1. Ba$_8$AlV$_4$Ga$_3$O$_{24}$ (space group I4/m, #87), $\mathrm{Vac_{V}}$, at the chemical potential limit most favorable to the defect: ML-r2SCAN with HSE06 band edges (remark: further charges may be stable) formation energy with Fermi level at valence band top (charge -1) 6.5 eV
2. calcium titanate (space group C2/c, #15), $\mathrm{O_{i}}$: ML-HSE06 (remark: further charges may be stable) transition level below conduction band (0/-1) 2.5 eV